Surrogate-model predictions

surrogate HSE06 run on sphalerite ZnSe, Ge on Zn's site next to interstitial Cu finished: stabilization energy of the pair in Ge_Zn(0) + Cu_i(0) → Ge_Zn–Cu_i(0) = 0.54 eV
ML-HSE06 run on beta-Ga2O3 (C2/m), Si on the Ga site next to interstitial F finished: binding energy in the neutral charge state = 3.21 eV